{"compound": "C16H10N4O2", "space_group": "P1", "method": "ML-r²SCAN and r²SCAN+rVV10", "normal-incidence reflectance below the band gap": 0.083}
{"compound": "Ba8Mn4Br7F21", "space_group": "R-3, rhombohedral", "method": "ML-r²SCAN+U shifted to the HSE06 gap", "direct absorption onset at α = 10 μm⁻¹ [eV]": 3.62}
{"compound": "Ti3BrCl7", "space_group": "P1, triclinic", "method": "ML-HSE06", "normal-incidence reflectance below the band gap": 0.104}
{"compound": "P63mc GaN(10-10) on Pnma Ca2Ge(001)", "method": "ML-r²SCAN+rVV10", "smallest cross-interface atomic separation [Å]": 2.31}
{"compound": "Sr8Ag2Si", "space_group": "Cm, monoclinic", "method": "ML-r2SCAN", "smallest principal value of unscreened ħω_p [eV]": 1.37}
{"compound": "BaNiIn2", "space_group": "Cmcm, orthorhombic", "method": "ML-r2SCAN", "ε_2^inter(0.5 eV)": 53}
{"compound": "NaAgCeSe3", "space_group": "Cmcm", "method": "ML-r²SCAN+rVV10 shifted to the HSE06 gap", "predicted E_onset − E_g [eV]": 0.236}
{"compound": "K3(TeO3)Cl3", "space_group": "P-1, triclinic", "method": "ML-r²SCAN shifted to the HSE06 gap", "direct absorption onset at α = 10 μm⁻¹ [eV]": 5.24}
{"compound": "VNbIr2", "space_group": "Cmmm, orthorhombic", "method": "ML-r2SCAN", "C_abs/V of a small sphere in water (700–1350 nm) [μm²/μm³]": 4.46}
{"compound": "SrNiIrGe2", "space_group": "I-4m2, tetragonal", "method": "ML-r2SCAN", "theoretical density [g/cm³]": 8.56}
{"compound": "Hf8In", "space_group": "I4/mmm, tetragonal", "method": "ML-r2SCAN", "theoretical density [g/cm³]": 13.0}
{"compound": "Li2NaZn2H5C4O14", "space_group": "P21/c, monoclinic", "method": "ML-r²SCAN+rVV10 shifted to the HSE06 gap", "Abbe number": 68}
{"compound": "Zr3Co8In", "space_group": "P-4m2, tetragonal", "method": "ML-r2SCAN", "spin polarisation at the Fermi level [%]": -43}
{"compound": "Tl2PbNpCl8", "space_group": "Pmmm, orthorhombic", "method": "ML-r²SCAN+rVV10", "theoretical density [g/cm³]": 5.14}
{"compound": "Ba3RaBe4O8", "space_group": "P-1, triclinic", "method": "ML-r2SCAN", "incompressibility K [GPa]": 77}
{"compound": "Zn2Ir3Ge", "space_group": "R-3m", "method": "ML-r2SCAN", "ε_2^inter(1.25 eV)": 26.7}